Values estimated by a neural network:

With ML-r²SCAN, we obtain for a-HfO2 with a Bi3Sb metal gate (remark: a learned potential made the glass) a unrelaxed work of separation of 0.27 J/m².
With ML-r²SCAN, we obtain for a-SiO2 with a Tl3Zr metal gate (remark: a learned potential made the glass) a unrelaxed work of separation of 0.14 J/m².
Calculations on RuAu on amorphous HfO2 with ML-r²SCAN (remark: a learned potential made the glass) yield a unrelaxed work of separation of 0.66 J/m².
Calculations on a-Al2O3 with a LaAs metal gate with ML-r²SCAN (remark: a learned potential made the glass) yield a unrelaxed work of separation of 1.81 J/m².
With ML-r²SCAN, we obtain for a-Al2O3 with a largely disordered HfNi metal gate, interfacial oxygen 7 nm⁻² (remark: a learned potential made the glass) a unrelaxed work of separation of 3.50 J/m².
With ML-r²SCAN, we obtain for a-ZrO2 with a ReTa metal gate (remark: a learned potential made the glass) a unrelaxed work of separation of 3.64 J/m².
With ML-r²SCAN, we obtain for a-ZrO2 with a LaW metal gate (remark: a learned potential made the glass) a unrelaxed work of separation of 3.34 J/m².
Calculations on ScCa on amorphous HfSiO4 with 7 O/nm² between them with ML-r²SCAN (remark: a learned potential made the glass) yield a unrelaxed work of separation of 2.43 J/m².